# ML estimates for known or invented materials (not simulated directly)

- I4/mmm Ba2ZnN2(110) on Pnma Sb2Se3(100): ML-r2SCAN+rVV10 with HSE06 band edges valence-band offset (Ba$_{2}$ZnN$_{2}$ minus Sb$_{2}$Se$_{3}$) 0.5 eV
- amorphous indium aluminum tin oxide (In$_{0.81}$Al$_{0.11}$Sn$_{0.08}$O$_{1.54}$): ML-r2SCAN+rVV10 (remark: a learned potential made the glass) mass density (ρ) 6.5 g/cm³
- Ca2Ag2US6 (I4): ML-r2SCAN isotope-pure κ$_{ph}$ at T = 300 K, averaged over directions (BTE, r2SCAN) 0.8 W m-1 K-1
- Sr$_{3}$MgZn$_{3}$CoGe$_{10}$Rh (Pm, No. 6): ML-r2SCAN estimated VBM–CBM gap 0.0 eV